Compound & Space group & Functional & Plasma frequency ω$_p$ [eV] \\
\hline
Os$_2$PuSi$_2$ & No. 139 & ML-DFT-r2SCAN & 3.22 \\
CuPbY$_4$ & No. 11 & ML-DFT-r2SCAN & 1.70 \\
La3Co2Ga7 & Cmmm & ML-DFT-r2SCAN & 2.30 \\
CeLa$_4$PtSn$_{19}$Sr$_2$ & No. 123 & ML-DFT-r2SCAN & 3.88 \\
In$_2$RhSc$_6$ & No. 189 & ML-DFT-r2SCAN & 2.64 \\
Ge$_2$InSc$_2$ & No. 71 & ML-DFT-r2SCAN & 4.11 \\
Ni$_2$Pd$_3$Sn & No. 65 & ML-DFT-r2SCAN & 3.73 \\
Bi$_3$Pd$_5$Sb$_3$SiZr & No. 12 & ML-DFT-r2SCAN & 3.67 \\
ScAu2Zn2Ga & P-6m2 & ML-DFT-r2SCAN & 5.56 \\
Ag$_2$LaPbSb$_2$ & No. 164 & ML-r2SCAN+rVV10 & 3.17 \\
Co5Si & P-62m & ML-DFT-r2SCAN & 5.10 \\
Au$_7$Cu$_8$MgPd$_4$Tm$_4$ & No. 12 & ML-DFT-r2SCAN & 4.20 \\
CaPd$_8$Sr$_4$ & No. 139 & ML-DFT-r2SCAN & 3.01 \\
Ba3Pt2TaO9 & P63/mmc & ML-DFT-r2SCAN & 1.06 \\
B$_2$FeSc & No. 62 & ML-DFT-r2SCAN & 1.57 \\
Hf2PtAl3 & P63/mmc & ML-DFT-r2SCAN & 3.27 \\